Machine-learning estimates, not calculations

Compound & Functional & Remark & Result \\
\hline
HfTe$_{2}$(0001) [P$\bar{3}$m1] grown on Mo$_{5}$Si$_{3}$(100) [I4/mcm] & surrogate r²SCAN+rVV10 & - & work of separation (WoS) 1.03 J/m2 \\
Ca(111) in contact with Sr-terminated SrMoO$_{3}$(001) & surrogate r²SCAN+rVV10 & this method has passed no lab check, and failed one on pairs that react & interfacial cleavage energy 1.09 J/m2 \\